# Output of a DFT surrogate (not calculations)

compound & symmetry & method & result \\
\hline
Y₃HfN₄ & I4/mmm & ML-r²SCAN & resistivity times mean free path along worst axis 20.5 ×10⁻¹⁶ Ω m² \\
LaFe₂PN & Cmcm & ML-r²SCAN & resistivity times mean free path 55.5 ×10⁻¹⁶ Ω m² \\